Rough figures, taken from calculations and perturbed at random

Calculations on a Ge<sub>Al</sub>-Si<sub>Al</sub> pair in α-Al<sub>2</sub>O<sub>3</sub> with approximate HSE yield a binding energy of the complex (> 0 is attractive) for E<sub>F</sub> at midgap of -0.12 eV.